Output of a DFT surrogate for possibly hypothetical materials (not simulated directly)

We ran ML-DFT (r2SCAN) on Sr2ZrGeO6 (space group Fm-3m) and found that its estimated least direct gap slope with log volume is -5.7 eV.